Machine-learning estimates, not calculations

ML-predicted HSE06 gives a nearest-neighbor pair of a Mn_i interstitial and a Sn atom occupying an In site in zinc-blende InP (F-43m) a binding energy (positive if they attract) (between neutral defects) of 0.1 eV.